Estimated by a model fitted to DFT

film of cubic YPt3 (110) on orthorhombic BaAg2 (011) by ML-estimated r2SCAN+rVV10 -> work of separation 2.7 J/m²
film of CrB-type TaB (001) on hexagonal LaSeF (10-10) by ML-estimated r2SCAN+rVV10 (remark: this method failed a lab check: work of separation) -> work of separation 1.32 J/m²
film of monoclinic Nb2Se3 (10-1) on cubic Mo3Ge (110) by ML-estimated r2SCAN+rVV10 -> work of separation 2.32 J/m²
film of bcc Nb (110) on tetragonal Pb2ZrTiO6 (100) [perovskite (110)] by ML-estimated r2SCAN+rVV10 (remark: this method failed a lab check: work of separation) -> work of separation 2.9 J/m²
RuAl (110) coating on PbWO4 (001) by ML-estimated r2SCAN+rVV10 (remark: this method failed a lab check: a work of adhesion's change between two substrates) -> work of separation 1.13 J/m²
film of trigonal TiTe2 (0001) on bcc Mo (111) by ML-estimated r2SCAN+rVV10 -> work of separation 1.86 J/m²
film of orthorhombic SnS (100) on tetragonal Ag2BaGeS4 (100) by ML-estimated r2SCAN+rVV10 -> work of separation 0.29 J/m²
film of hexagonal Ho (10-10) on tetragonal Cr5B3 (001) by ML-estimated r2SCAN+rVV10 -> work of separation 4.25 J/m²
film of rhombohedral ZnSnF6 (01-12) on columbite MgNb2O6 (100) by ML-estimated r2SCAN+rVV10 -> work of separation 0.67 J/m²
film of hexagonal Sr (10-10) on tetragonal Sn (100) by ML-estimated r2SCAN+rVV10 -> work of separation 1.59 J/m²
film of fcc Pb (111) on orthorhombic TcP3 (100) by ML-estimated r2SCAN+rVV10 (remark: this method failed a lab check: work of separation) -> work of separation 1.25 J/m²
La (111) coating on Zr-ended Zr2SnC (0001) by ML-estimated r2SCAN+rVV10 (remark: this method has passed no lab check, and failed one on pairs that react) -> work of separation 2.47 J/m²
Pm-3n Cr3Si(100) on P63/mmc CuS(0001) by ML-estimated r2SCAN+rVV10 -> work of separation 3.38 J/m²
Pb (111) coating on InTaO4 (−111) by ML-estimated r2SCAN+rVV10 (remark: this method failed a lab check: a work of adhesion's change between two substrates) -> work of separation 0.56 J/m²
film of hexagonal Cd (10-10) on trigonal BaSb2O6 (11-20) by ML-estimated r2SCAN+rVV10 (remark: this method failed a lab check: work of separation) -> work of separation 1.12 J/m²
film of L10 MnPt (101) on fcc Cu (110) by ML-estimated r2SCAN+rVV10 -> work of separation 3.02 J/m²
P63/mcm Ti5Si3(10-10) on Pm-3m YPd3(111) by ML-estimated r2SCAN+rVV10 -> work of separation 3.49 J/m²
film of α-Ge3N4 (10-10) on rock-salt KH (100) by ML-estimated r2SCAN+rVV10 -> work of separation 1.63 J/m²
Fm-3m NaI(110) on Fd-3m Bi2Sn2O7(110) by ML-estimated r2SCAN+rVV10 -> work of separation 0.34 J/m²
film of trigonal IrGe4 (0001) on fcc Pd (111) by ML-estimated r2SCAN+rVV10 -> work of separation 3.38 J/m²
film of tetragonal Ba2TiSi2O8 (100) on tetragonal GeO2 (101) by ML-estimated r2SCAN+rVV10 -> work of separation 1.15 J/m²
Fm-3m TaN(100) on Cmce P(010) by ML-estimated r2SCAN+rVV10 (remark: this method failed a lab check: work of separation) -> work of separation 1.36 J/m²
film of AlB2-type ThNi2 (10-10) on cubic LaH2 (110) by ML-estimated r2SCAN+rVV10 -> work of separation 2.86 J/m²
film of hexagonal TaB2 (10-11) on cubic Mg2Sn (111) by ML-estimated r2SCAN+rVV10 (remark: this method failed a lab check: work of separation) -> work of separation 1.31 J/m²
film of Cu3Au-type PaIr3 (100) on β-YSF (10-10) by ML-estimated r2SCAN+rVV10 (remark: this method failed a lab check: work of separation) -> work of separation 1.58 J/m²
film of paraelectric BaAl2O4 (10-10) on α-B6O (0001) by ML-estimated r2SCAN+rVV10 -> work of separation 1.97 J/m²
film of hexagonal Li3P (10-10) on tetragonal AgYTe2 (101) by ML-estimated r2SCAN+rVV10 -> work of separation 0.45 J/m²
film of hexagonal Na3P (10-10) on antifluorite Na2O (111) by ML-estimated r2SCAN+rVV10 -> work of separation 0.36 J/m²
film of hexagonal Pt2Ge (10-11) on bcc Ta (110) by ML-estimated r2SCAN+rVV10 -> work of separation 4.88 J/m²
film of tetragonal MgH2 (100) on monoclinic Lu2WO6 (001) by ML-estimated r2SCAN+rVV10 -> work of separation 1.73 J/m²
Tl (0001) coating on MoSi-ended Mo3Si (001) by ML-estimated r2SCAN+rVV10 (remark: this method has passed no lab check, and failed one on pairs that react) -> work of separation 1.64 J/m²
Fd-3m YIr2(111) on Fm-3m PbF2(111) by ML-estimated r2SCAN+rVV10 (remark: this method failed a lab check: work of separation) -> work of separation 1.8 J/m²